A fitted model's guesses for known or invented materials (not first-principles results):

formula, method, remark, result
InAlAs2–Ga0.8Hf0.2O1.6 interface, ML-r2SCAN with hybrid band edges, a learned potential made the glass; this method failed a lab check, conduction band offset (Ga0.8Hf0.2O1.6 minus InAlAs2) 0.18 eV
GaSb–Si0.9Al0.1O1.95 interface, ML-r2SCAN with hybrid band edges, a learned potential made the glass; this method failed a lab check, conduction band offset (Si0.9Al0.1O1.95 minus GaSb) 3.86 eV
4H-SiC–Al0.9Sn0.1O1.13N0.28 interface, ML-r2SCAN with hybrid band edges, a learned potential made the glass; this method failed a lab check, conduction band offset (Al0.9Sn0.1O1.13N0.28 minus 4H-SiC) -0.20 eV
Si3Ge–Ba0.6Ti0.4O1.4 interface, ML-r2SCAN with hybrid band edges, a learned potential made the glass; this method failed a lab check, conduction band offset (Ba0.6Ti0.4O1.4 minus Si3Ge) 1.75 eV
WSe2 monolayer–SiO0.44N1.04 interface, ML-r2SCAN with hybrid band edges, a learned potential made the glass; this method failed a lab check, conduction band offset (Si1O0.44N1.04 minus WSe2) 1.57 eV
InGaAs2–Ca0.8La0.2O1.1 interface, ML-r2SCAN with hybrid band edges, a learned potential made the glass; this method failed a lab check, conduction band offset (Ca0.8La0.2O1.1 minus InGaAs2) 2.27 eV
InGaAs2–Mg2Nd2O5 interface, ML-r2SCAN with hybrid band edges, a learned potential made the glass; this method failed a lab check; 4f levels left out, conduction band offset (Mg2Nd2O5 minus InGaAs2) 2.54 eV
GaN–Dy0.7Ti0.3ON0.43 interface, ML-r2SCAN with hybrid band edges, a learned potential made the glass; this method failed a lab check; 4f levels left out, conduction band offset (Dy0.7Ti0.3O1N0.43 minus GaN) 0.93 eV
amorphous InScO3 on 4H-SiC, ML-r2SCAN with hybrid band edges, a learned potential made the glass; this method failed a lab check, conduction band offset (InScO3 minus 4H-SiC) -1.25 eV
amorphous Tm0.7Hf0.3O1.65 on GaN, ML-r2SCAN with hybrid band edges, a learned potential made the glass; this method failed a lab check; 4f levels left out, conduction band offset (Tm0.7Hf0.3O1.65 minus GaN) 1.59 eV
GaSb–Si0.6In0.4O1.8 interface, ML-r2SCAN with hybrid band edges, a learned potential made the glass; this method failed a lab check, conduction band offset (Si0.6In0.4O1.8 minus GaSb) 0.98 eV
GaN–Pb0.9Ti0.1O1.1 interface, ML-r2SCAN with hybrid band edges, a learned potential made the glass; this method failed a lab check, conduction band offset (Pb0.9Ti0.1O1.1 minus GaN) 0.09 eV
4H-SiC–ErBO3 interface, ML-r2SCAN with hybrid band edges, a learned potential made the glass; this method failed a lab check; 4f levels left out, conduction band offset (ErBO3 minus 4H-SiC) 1.39 eV
Ga2AsSb–La0.7Al0.3O1.5 interface, ML-r2SCAN with hybrid band edges, a learned potential made the glass; this method failed a lab check, conduction band offset (La0.7Al0.3O1.5 minus Ga2AsSb) 2.66 eV
WSe2 monolayer–Sc0.7Si0.3O1.65 interface, ML-r2SCAN with hybrid band edges, a learned potential made the glass; this method failed a lab check, conduction band offset (Sc0.7Si0.3O1.65 minus WSe2) 1.90 eV
WS2 monolayer–Hf0.9La0.1O1.42N0.35 interface, ML-r2SCAN with hybrid band edges, a learned potential made the glass; this method failed a lab check, conduction band offset (Hf0.9La0.1O1.42N0.35 minus WS2) 2.02 eV
amorphous Ta0.6Sn0.4O2.3 on Si, ML-r2SCAN with hybrid band edges, a learned potential made the glass; this method failed a lab check, conduction band offset (Ta0.6Sn0.4O2.3 minus Si) 0.41 eV
4H-SiC–Nb0.7Sn0.3O2.05 interface, ML-r2SCAN with hybrid band edges, a learned potential made the glass; this method failed a lab check, conduction band offset (Nb0.7Sn0.3O2.05 minus 4H-SiC) -0.28 eV
amorphous Al0.9Ta0.1O1.6 on InGaAs2, ML-r2SCAN with hybrid band edges, a learned potential made the glass; this method failed a lab check, conduction band offset (Al0.9Ta0.1O1.6 minus InGaAs2) 3.17 eV
4H-SiC–Nb0.7Si0.3O1.43N0.61 interface, ML-r2SCAN with hybrid band edges, a learned potential made the glass; this method failed a lab check, conduction band offset (Nb0.7Si0.3O1.43N0.61 minus 4H-SiC) -0.32 eV
amorphous Hf0.7Nd0.3O1.85 on monolayer MoSe2, ML-r2SCAN with hybrid band edges, a learned potential made the glass; this method failed a lab check; 4f levels left out, conduction band offset (Hf0.7Nd0.3O1.85 minus MoSe2) 2.54 eV
SiGe–Hf0.8Mg0.2O1.1N0.47 interface, ML-r2SCAN with hybrid band edges, a learned potential made the glass; this method failed a lab check, conduction band offset (Hf0.8Mg0.2O1.1N0.47 minus SiGe) 1.55 eV
amorphous Zr0.6Hf0.4O2 on SiGe, ML-r2SCAN with hybrid band edges, a learned potential made the glass; this method failed a lab check, conduction band offset (Zr0.6Hf0.4O2 minus SiGe) 1.66 eV
MoS2 monolayer–Zn0.8Al0.2O1.1 interface, ML-r2SCAN with hybrid band edges, a learned potential made the glass; this method failed a lab check, conduction band offset (Zn0.8Al0.2O1.1 minus MoS2) 0.96 eV
amorphous Ti0.7Si0.3N1.85 on GaN, ML-r2SCAN with hybrid band edges, a learned potential made the glass; this method failed a lab check, conduction band offset (Ti0.7Si0.3N1.85 minus GaN) 0.19 eV
amorphous Hf0.8Al0.2O1.16N0.5 on GaN, ML-r2SCAN with hybrid band edges, a learned potential made the glass; this method failed a lab check, conduction band offset (Hf0.8Al0.2O1.16N0.5 minus GaN) 1.23 eV
amorphous Ga0.5Hf0.5O1.5N0.17 on 4H-SiC, ML-r2SCAN with hybrid band edges, a learned potential made the glass; this method failed a lab check, conduction band offset (Ga0.5Hf0.5O1.5N0.17 minus 4H-SiC) 0.15 eV
amorphous Nb0.8Hf0.2O2.4 on GaP, ML-r2SCAN with hybrid band edges, a learned potential made the glass; this method failed a lab check, conduction band offset (Nb0.8Hf0.2O2.4 minus GaP) 0.22 eV
SiGe3–Ta0.7La0.3O1.85 interface, ML-r2SCAN with hybrid band edges, a learned potential made the glass; this method failed a lab check, conduction band offset (Ta0.7La0.3O1.85 minus SiGe3) 1.82 eV
4H-SiC–La0.9B0.1O1.5 interface, ML-r2SCAN with hybrid band edges, a learned potential made the glass; this method failed a lab check, conduction band offset (La0.9B0.1O1.5 minus 4H-SiC) 0.29 eV
WS2 monolayer–Ti0.8Ba0.2O1.1N0.47 interface, ML-r2SCAN with hybrid band edges, a learned potential made the glass; this method failed a lab check, conduction band offset (Ti0.8Ba0.2O1.1N0.47 minus WS2) 1.06 eV
GaN–Si0.6Nd0.4O1.8 interface, ML-r2SCAN with hybrid band edges, a learned potential made the glass; this method failed a lab check; 4f levels left out, conduction band offset (Si0.6Nd0.4O1.8 minus GaN) 2.96 eV